Properties predicted by machine learning for possibly hypothetical materials (not simulated directly)

1. monoclinic MgRhO2Br in P21/m: ML-r2SCAN+rVV10 shifted to the HSE06 gap E_onset (direct absorption, α = 10/μm) 3.78 eV
2. triclinic NaAlHf3O8 in P-1: ML-r2SCAN shifted to the HSE06 gap E_onset (direct absorption, α = 10/μm) 6.82 eV
3. monoclinic Ca2CrZrO7 in Cm: ML-r2SCAN+U shifted to the HSE06 gap E_onset (direct absorption, α = 10/μm) 3.72 eV
4. monoclinic NaY(SeO3)2 in C2/c: ML-r2SCAN shifted to the HSE06 gap E_onset (direct absorption, α = 10/μm) 5.85 eV
5. monoclinic RuAgON5H12F7 in Pc: ML-r2SCAN+rVV10 shifted to the HSE06 gap E_onset (direct absorption, α = 10/μm) 3.67 eV
6. orthorhombic MgBeH4 in Cmcm: ML-r2SCAN shifted to the HSE06 gap E_onset (direct absorption, α = 10/μm) 6.29 eV
7. rhombohedral Na3Mg3IO8 in R-3m: ML-r2SCAN shifted to the HSE06 gap E_onset (direct absorption, α = 10/μm) 5.51 eV
8. orthorhombic BeGaH5 in Pnma: ML-r2SCAN shifted to the HSE06 gap E_onset (direct absorption, α = 10/μm) 6.24 eV
9. monoclinic Rb3Sr2IrO6 in C2/m: ML-r2SCAN shifted to the HSE06 gap E_onset (direct absorption, α = 10/μm) 2.08 eV
10. rhombohedral Ac4Be3O9 in R3: ML-r2SCAN shifted to the HSE06 gap E_onset (direct absorption, α = 10/μm) 6.36 eV
11. monoclinic C8H8Gd2F4 in P21/c: ML-r2SCAN+rVV10 shifted to the HSE06 gap E_onset (direct absorption, α = 10/μm) 4.40 eV
12. Rb4CeY3S8 in R-3m: ML-r2SCAN+rVV10 shifted to the HSE06 gap E_onset (direct absorption, α = 10/μm) 5.64 eV